Estimates, from a fitted model

# ML-estimated lattice constant c [Å]
In2BeSe4 (I-4) is 11.17
PbSeO (P4/nmm) is 9.10
LuZr<sub>12</sub> (I4/mmm) is 6.15
LiNi<sub>4</sub>IO<sub>6</sub> (P6/mmm) is 9.01
tetragonal BeAg2SnS4 (I-4, no. 82) is 10.53
Ru0.92Sb0.9108Re0.0092O4 (P42/mnm) is 5.43
Cs4ZrP2H4O9 (P-4) is 7.48
PrTaGe<sub>0.6</sub>Si<sub>2.4</sub> (P6<sub>3</sub>/mmc) is 8.12
Ga<sub>4</sub>Ge<sub>3</sub>S<sub>6</sub>O<sub>6</sub> (R-3) is 10.74